Neither calculated nor measured, every value below is a machine-learned model's estimate of what the named method would find. Some random noise has been added.

Property: segregation energy per dopant atom; system: Sb on the Si sublattice at the NiSi/SiGe(110) interface (remark: an idealized interface); surrogate r²SCAN value: -0.7 eV.
Q: What is the surrogate r2SCAN+rVV10 relaxed separation energy per unit area for the Nb(110)/LiYF4(101) (scheelite structure) boundary decorated with an amount of B equivalent to 1/3 ML (remark: this method failed a lab check: a work of adhesion's change between two substrates)? A: 0.8 J/m².
Based on surrogate HSE, the association energy (positive if bound) for neutral defects for an O-site vacancy next to a F-on-O substitution in C-type scandium(III) oxide is estimated at -0.78 eV.
As for the Au_i-Br_Si complex in silicon, the binding energy of the complex for neutral defects (energy cost of separating the pair) with surrogate HSE comes out at about 2.4 eV.
The surrogate HSE number for the binding energy of the complex (energy released on pairing) for neutral defects of the H_i-V_Sn associate in cassiterite (SnO2) is 3.2 eV.
Surrogate HSE predicts the binding energy (neutral defects, positive = bound) for As on S's site next to interstitial Zr in 2H-MoS2 (P63/mmc) to be 1.6 eV.
Entry for an interstitial Cl atom next to Al replacing Ga in zinc-blende gallium arsenide (F-43m, cubic): surrogate HSE binding energy (neutral pair from neutral constituents, energy cost of separating the pair) = 0.57 eV.
